Machine-learning estimates, not calculations

With estimated r²SCAN+rVV10, we obtain for a Cu2ZnSnSe4 (001)/PrOCl (001) junction a work of separation of 0.46 J/m^2. Calculations on Pnma Cr3C(010) on Pnma Ni3B(001) with estimated r²SCAN+rVV10 yield a work of separation of 5.75 J/m^2. Calculations on the interface between Ga (010) and Mg-terminated MgB2 (0001) with estimated r²SCAN+rVV10 (remark: this method has passed no lab check, and failed one on pairs that react) yield a work of separation of 2.09 J/m^2. With estimated r²SCAN+rVV10, we obtain for a RbAu (110)/Ge (100) junction a work of separation of 1.27 J/m^2. With estimated r²SCAN+rVV10, we obtain for the interface between Y (0001) and Ti-terminated Ti2GaC (0001) (remark: this method has passed no lab check, and failed one on pairs that react) a work of separation of 3.02 J/m^2. With estimated r²SCAN+rVV10, we obtain for a Nb3Au (111)/Li3As (0001) junction (remark: this method failed a lab check: work of separation) a work of separation of 2.04 J/m^2. Calculations on a Ti2O3 (11-20)/BeSiN2 (100) junction with estimated r²SCAN+rVV10 (remark: this method failed a lab check: work of separation) yield a work of separation of 2.91 J/m^2. Calculations on a Ba2ZnAs2 (010)/Na2HgO2 (001) junction with estimated r²SCAN+rVV10 yield a work of separation of 0.58 J/m^2.